Estimated by a model fitted to DFT

With ML-estimated r2SCAN+rVV10, we obtain for VB2(10-12) deposited on LaOS(110) (remark: this method failed a lab check: work of separation) an ideal work of separation (W_sep) of 2.6 J/m². Calculations on V2GaC(0001) deposited on YPt2(110) with ML-estimated r2SCAN+rVV10 yield an ideal work of separation (W_sep) of 4.2 J/m². Calculations on WC(11-20) deposited on Er2O2Se(01-11) with ML-estimated r2SCAN+rVV10 (remark: this method failed a lab check: work of separation) yield an ideal work of separation (W_sep) of 1.6 J/m². Calculations on P21/c MoO2(010) on P63mc AlN(11-20) with ML-estimated r2SCAN+rVV10 (remark: this method failed a lab check: work of separation) yield an ideal work of separation (W_sep) of 1.9 J/m². With ML-estimated r2SCAN+rVV10, we obtain for Ta6S(10-1) deposited on cubic CuI(110) (remark: this method failed a lab check: work of separation) an ideal work of separation (W_sep) of 1.6 J/m². With ML-estimated r2SCAN+rVV10, we obtain for Ti5Te4(110) deposited on Cu3Sn(100) an ideal work of separation (W_sep) of 1 J/m². With ML-estimated r2SCAN+rVV10, we obtain for HfSiS(001) deposited on SrTiO3(100) (remark: this method failed a lab check: work of separation) an ideal work of separation (W_sep) of 0.5 J/m². With ML-estimated r2SCAN+rVV10, we obtain for ZnAl2Se4(100) deposited on Cs2PtC2(10-10) an ideal work of separation (W_sep) of 0.3 J/m². Calculations on PdTe(0001) deposited on Sr3SiO(100) with ML-estimated r2SCAN+rVV10 (remark: this method failed a lab check: work of separation) yield an ideal work of separation (W_sep) of 2 J/m². Calculations on AgMg(110) bonded to Pd-terminated PdCoO2(0001) (delafossite type) with ML-estimated r2SCAN+rVV10 (remark: this method has passed no lab check, and failed one on pairs that react) yield a separation work of 3.8 J/m². With ML-estimated r2SCAN+rVV10, we obtain for PtIn2(111) deposited on Lu(0001) an ideal work of separation (W_sep) of 2.6 J/m². With ML-estimated r2SCAN+rVV10, we obtain for BaSnF6(11-20) deposited on hexagonal MoTe2(0001) an ideal work of separation (W_sep) of 0.3 J/m². With ML-estimated r2SCAN+rVV10, we obtain for YFeO3(001) deposited on trigonal Si3N4(10-10) an ideal work of separation (W_sep) of 4.6 J/m². Calculations on TiTc(110) deposited on Li3NbO4(110) with ML-estimated r2SCAN+rVV10 (remark: this method failed a lab check: work of separation) yield an ideal work of separation (W_sep) of 1.1 J/m². With ML-estimated r2SCAN+rVV10, we obtain for P-31c Ti3O(0001) on Fd-3m PrMg2(100) an ideal work of separation (W_sep) of 2.7 J/m². With ML-estimated r2SCAN+rVV10, we obtain for Fd-3m MgCu2(110) on Fm-3m Pb(100) an ideal work of separation (W_sep) of 1.9 J/m².